Estimated by a model fitted to DFT

Fm-3m Th(100) on Pnnm Zr2Se(110) by ML-predicted r2SCAN+rVV10 -> W_sep 2.57 J m-2
film of cubic TiC (100) on pyrite-type PdSb₂ (100) by ML-predicted r2SCAN+rVV10 -> W_sep 1.01 J m-2
film of cubic LaS (100) on tetragonal CuAl₂ (110) by ML-predicted r2SCAN+rVV10 -> W_sep 1.62 J m-2
film of body-centered cubic Ta (111) on orthorhombic SrBi₂Ta₂O₉ (100) by ML-predicted r2SCAN+rVV10 (remark: this method failed a lab check: work of separation) -> W_sep 4.03 J m-2
Fm-3m HoN(100) on P2/c ZnWO4(111) by ML-predicted r2SCAN+rVV10 -> W_sep 1.14 J m-2
film of tetragonal NbP (103) on rhombohedral SrCN₂ (112̄0) by ML-predicted r2SCAN+rVV10 (remark: this method failed a lab check: work of separation) -> W_sep 0.74 J m-2
film of face-centered cubic Al (111) on cubic RuAl (100) by ML-predicted r2SCAN+rVV10 -> W_sep 6.27 J m-2
Au(001) on Mo-ended Mo2B(001) (CuAl2 structure) by ML-predicted r2SCAN+rVV10 (remark: this method has passed no lab check, and failed one on pairs that react) -> W_sep 3.8 J m-2